{"compound": "monolayer MoS2 on PdBi2", "method": "ML-r2SCAN+rVV10", "unrelaxed separation energy per unit area [J m-2]": 0.37}
{"compound": "1L BiOI supported on TaSe2", "method": "ML-r2SCAN+rVV10", "unrelaxed separation energy per unit area [J m-2]": 0.24}
{"compound": "1L GeS supported on Pt3Sn(111)", "method": "ML-r2SCAN+rVV10", "unrelaxed separation energy per unit area [J m-2]": 1.75}
{"compound": "monolayer SnSe on WSi2(110)", "method": "ML-r2SCAN+rVV10", "unrelaxed separation energy per unit area [J m-2]": 1.54}
{"compound": "1L WSe2 supported on Ni(100)", "method": "ML-r2SCAN+rVV10", "unrelaxed separation energy per unit area [J m-2]": 1.25}
{"compound": "monolayer MoS2 on VSe2", "method": "ML-r2SCAN+rVV10", "unrelaxed separation energy per unit area [J m-2]": 0.31}
{"compound": "1L phosphorene supported on ZrSiSe", "method": "ML-r2SCAN+rVV10", "unrelaxed separation energy per unit area [J m-2]": 0.30}
{"compound": "1L GeS supported on TaSe2", "method": "ML-r2SCAN+rVV10", "unrelaxed separation energy per unit area [J m-2]": 0.33}
{"compound": "1L α-In2Se3 (tetrahedral In down) supported on Ir(111)", "method": "ML-r2SCAN+rVV10", "unrelaxed separation energy per unit area [J m-2]": 0.91}
{"compound": "1L GaS supported on 1T-TaSe2", "method": "ML-r2SCAN+rVV10", "unrelaxed separation energy per unit area [J m-2]": 0.26}
{"compound": "monolayer PtTe2 on As(01-12)", "method": "ML-r2SCAN+rVV10", "unrelaxed separation energy per unit area [J m-2]": 0.38}
{"compound": "1L α-In2Se3 (octahedral In down) supported on NbC(100)", "method": "ML-r2SCAN+rVV10", "unrelaxed separation energy per unit area [J m-2]": 0.87}
{"compound": "1L HfSe2 supported on Sn(100)", "method": "ML-r2SCAN+rVV10", "unrelaxed separation energy per unit area [J m-2]": 0.40}
{"compound": "1L TiS3 supported on Pb(111)", "method": "ML-r2SCAN+rVV10", "unrelaxed separation energy per unit area [J m-2]": 0.50}
{"compound": "monolayer Sb2Te3 on NiTe2", "method": "ML-r2SCAN+rVV10", "unrelaxed separation energy per unit area [J m-2]": 0.31}
{"compound": "monolayer Sb2Te3 on Y(0001)", "method": "ML-r2SCAN+rVV10", "unrelaxed separation energy per unit area [J m-2]": 3.94}
{"compound": "1L PtTe2 supported on TaC(100)", "method": "ML-r2SCAN+rVV10", "unrelaxed separation energy per unit area [J m-2]": 0.96}
{"compound": "1L MoSi2N4 supported on Td-MoTe2", "method": "ML-r2SCAN+rVV10", "unrelaxed separation energy per unit area [J m-2]": 0.27}
{"compound": "1L WSe2 supported on Re(0001)", "method": "ML-r2SCAN+rVV10", "unrelaxed separation energy per unit area [J m-2]": 1.17}
{"compound": "monolayer MoTe2 on NiTe2", "method": "ML-r2SCAN+rVV10", "unrelaxed separation energy per unit area [J m-2]": 0.31}
{"compound": "1L InSe supported on NiSi2(111)", "method": "ML-r2SCAN+rVV10", "unrelaxed separation energy per unit area [J m-2]": 0.30}
{"compound": "1L WSSe (S side down) supported on In(101)", "method": "ML-r2SCAN+rVV10", "unrelaxed separation energy per unit area [J m-2]": 0.42}
{"compound": "1L MoSSe (S side down) supported on Td-MoTe2", "method": "ML-r2SCAN+rVV10", "unrelaxed separation energy per unit area [J m-2]": 0.28}
{"compound": "1L GaSe supported on Au(100)", "method": "ML-r2SCAN+rVV10", "unrelaxed separation energy per unit area [J m-2]": 0.55}
{"compound": "1L PtS2 supported on 1T-TaS2", "method": "ML-r2SCAN+rVV10", "unrelaxed separation energy per unit area [J m-2]": 0.28}
{"compound": "1L HfSe2 supported on Cd(10-10)", "method": "ML-r2SCAN+rVV10", "unrelaxed separation energy per unit area [J m-2]": 0.43}
{"compound": "1L SnS2 supported on Cd(0001)", "method": "ML-r2SCAN+rVV10", "unrelaxed separation energy per unit area [J m-2]": 0.55}
{"compound": "1L SnO supported on CoSi2(110)", "method": "ML-r2SCAN+rVV10", "unrelaxed separation energy per unit area [J m-2]": 1.43}
{"compound": "1L α-In2Se3 (tetrahedral In down) supported on TiS2", "method": "ML-r2SCAN+rVV10", "unrelaxed separation energy per unit area [J m-2]": 0.24}
{"compound": "monolayer PdSe2 on Ru(0001)", "method": "ML-r2SCAN+rVV10", "unrelaxed separation energy per unit area [J m-2]": 3.44}
{"compound": "1L ZrSe2 supported on Os(0001)", "method": "ML-r2SCAN+rVV10", "unrelaxed separation energy per unit area [J m-2]": 1.47}